crystal & theory & ρ$_{mass}$ [g cm⁻³] \\
\hline
amorphous Mg-Al-O-N (cation ratio Mg:Al = 59:41, N/(N+O) = 0.39) & an ML model of a learned potential & 2.91 \\
amorphous Si48Y41Sc11 oxynitride with 7% N & an ML model of a learned potential & 3.80 \\
amorphous Si–Te–Se (28 at.% Si, 42 at.% Te and 30 at.% Se) & an ML model of a learned potential & 3.89 \\
amorphous Si-Al-Y-O-N (cation ratio Si:Al:Y = 61:31:8, N/(N+O) = 0.07) & an ML model of a learned potential & 2.68 \\
amorphous La43Si37Al20 oxide & an ML model of a learned potential & 4.37 \\
amorphous Si-Sr-Sc-Ti-O-N (cation ratio Si:Sr:Sc:Ti = 36:33:23:8, N/(N+O) = 0.14) & an ML model of a learned potential & 3.61 \\
amorphous Ga–Se–S (14 at.% Ga, 24 at.% Se and 62 at.% S) & an ML model of a learned potential & 2.93 \\
amorphous Si–As–Se–S (14 at.% Si, 4 at.% As, 72 at.% Se and 10 at.% S) & an ML model of a learned potential & 3.47 \\
amorphous Si-Sc-Ti-O-N (cation ratio Si:Sc:Ti = 70:24:6, N/(N+O) = 0.29) & an ML model of a learned potential & 2.86 \\
amorphous Ge–Sb–Se (8 at.% Ge, 24 at.% Sb and 68 at.% Se) & an ML model of a learned potential & 4.83 \\
amorphous Si57Al43 oxynitride with 35% N & an ML model of a learned potential & 2.76 \\
amorphous Ge-O-N (N/(N+O) = 0.27) & an ML model of a learned potential & 3.72 \\
amorphous SiMgO$_{x}$ (Si:Mg = 77:23) & an ML model of a learned potential & 2.32 \\
amorphous Si-Ta-Al-O-N (cation ratio Si:Ta:Al = 76:17:7, N/(N+O) = 0.2) & an ML model of a learned potential & 3.37 \\
amorphous Ge–As–Se (27 at.% Ge, 7 at.% As and 66 at.% Se) & an ML model of a learned potential & 3.96 \\
amorphous Ge13Te87 & an ML model of a learned potential & 5.55 \\